formula, theory, remark, result
InGaSb2 covered by a-Ba0.7Mg0.3O, ML-r2SCAN with hybrid band edges, a learned potential made the glass; this method failed a lab check, ΔE_c (Ba0.7Mg0.3O1 relative to InGaSb2) 2.27 eV
GaN covered by a-NdO0.33N0.78, ML-r2SCAN with hybrid band edges, a learned potential made the glass; this method failed a lab check; 4f levels left out, ΔE_c (Nd1O0.33N0.78 relative to GaN) 0.01 eV
InAs covered by a-Si0.6Hf0.4O2, ML-r2SCAN with hybrid band edges, a learned potential made the glass; this method failed a lab check, ΔE_c (Si0.6Hf0.4O2 relative to InAs) 4.45 eV
GaN covered by a-Sr0.8Ge0.2O1.2, ML-r2SCAN with hybrid band edges, a learned potential made the glass; this method failed a lab check, ΔE_c (Sr0.8Ge0.2O1.2 relative to GaN) 1.32 eV